Neural-network predictions for known or invented materials (not simulated directly).

1. Mg2GeSiN4 (space group I-42m): ML-r²SCAN binding energy E_pol of a hole polaron 170 meV